ML-r2SCAN+rVV10 gives Zr(0001) on YB2(10−11) (aluminium diboride structure) (remark: this method failed a lab check) a separation work of 3.3 J/m2.
ML-r2SCAN+rVV10 predicts that Ni(111) on TiAl-ended Ti3AlN(111) (antiperovskite structure) (remark: this method failed a lab check) has a separation work of 5.2 J/m2.
ML-r2SCAN+rVV10 gives K(110) on Ta3N5(110) (pseudobrookite structure) (remark: this method failed a lab check) a separation work of 0.8 J/m2.
ML-r2SCAN+rVV10 predicts that a Pd (111)/B-ended TaB$_2$ (0001) stack (remark: this method failed a lab check) has a separation work of 3.9 J/m2.
ML-r2SCAN+rVV10 predicts that a CuZn (110)/YAlO$_3$ (010) stack (remark: this method failed a lab check) has a separation work of 1.9 J/m2.
ML-r2SCAN+rVV10 predicts that a Ni (001)/Mo$_2$C (101) stack (remark: this method failed a lab check) has a separation work of 4.3 J/m2.
ML-r2SCAN+rVV10 gives a TiAl (101)/HfN (001) stack (remark: this method failed a lab check) a separation work of 2.7 J/m2.
ML-r2SCAN+rVV10 gives a Pd (001)/AlN (10$\bar{1}$0) stack (remark: this method failed a lab check) a separation work of 2.7 J/m2.
ML-r2SCAN+rVV10 gives a Mg (0001)/CdF$_2$ (110) stack (remark: this method failed a lab check) a separation work of 1.8 J/m2.
ML-r2SCAN+rVV10 predicts that a Li (110)/LaB$_6$ (111) stack (remark: this method failed a lab check) has a separation work of 1.5 J/m2.
ML-r2SCAN+rVV10 gives a CuPd (110)/LaScO$_3$ (010) stack (remark: this method failed a lab check) a separation work of 1.4 J/m2.
ML-r2SCAN+rVV10 gives In(101) on Sn-ended CaSnO3(010) (orthorhombic perovskite structure) (remark: this method failed a lab check) a separation work of 1.1 J/m2.
ML-r2SCAN+rVV10 gives a Cu (001)/YTaO$_4$ ($\bar{1}$11) stack (remark: this method failed a lab check) a separation work of 0.9 J/m2.
ML-r2SCAN+rVV10 predicts that a CuPd (110)/Ca-ended CaZrO$_3$ (010) stack (remark: this method failed a lab check) has a separation work of 1.2 J/m2.
ML-r2SCAN+rVV10 predicts that a W (110)/Li$_3$PO$_4$ (110) stack (remark: this method failed a lab check) has a separation work of 0.6 J/m2.
ML-r2SCAN+rVV10 predicts that a Cd (0001)/baddeleyite-type ZrO$_2$ (111) stack (remark: this method failed a lab check) has a separation work of 0.5 J/m2.